Learned estimates of DFT results for real and hypothetical materials (not first-principles results):

When intermetallic Ca<sub>3</sub>IrIn<sub>3</sub>Sn<sub>2</sub> (P-62m, #189) is calculated with ML-DFT-r2SCAN, the bulk modulus K is 59 GPa.